| formula | space group | functional | hole polaron binding energy [meV] |
|---|---|---|---|
| HfSc2Sb2PtO12 | P-1, No. 2 | ML-r2SCAN | 278 |